Rough figures, taken from calculations and perturbed at random

## polar orthorhombic HfO2 [Pca21, No. 29], pair made of Sr substituting for Hf and Ta substituting for Hf
approximate HSE06 results
E_bind (Fermi energy at mid-gap, > 0 is attractive): 0.58 eV

## diamond cubic Si, pair made of substitutional Bi and an interstitial O atom
approximate HSE06 results
E_bind (Bi_Si^• + O_i^× ⇌ (Bi_Si–O_i)^•, > 0 is attractive): 0.35 eV

## 4H-SiC, pair made of Be substituting for Si and Cl substituting for C
approximate HSE06 results
E_bind (Be_Si′′ + Cl_C^•• ⇌ (Be_Si–Cl_C)^×, > 0 is attractive): 4.19 eV